Learned estimates of DFT results for possibly hypothetical materials.

[an ML model of the study of a defect (r2SCAN, against HSE06's band edges, with one trapped carrier's self-interaction removed)] Ag2Au3Sc5O10 (C2/m), N on O's site (remark: further charges may be stable): ΔEf of the defect at midgap under optimal growth conditions for its formation = 4.2 eV
[ML-DFT (r2SCAN)] amorphous Si51La37Zr12 oxynitride with 56% N (remark: a learned potential made the glass): static relative permittivity = 18